Rough figures, taken from calculations and perturbed at random

approximate r2SCAN predicts that the B interstitial in the +3 charge state in HfO2 (polar orthorhombic) has a migration barrier (along [0 0 1]) of 0.67 eV.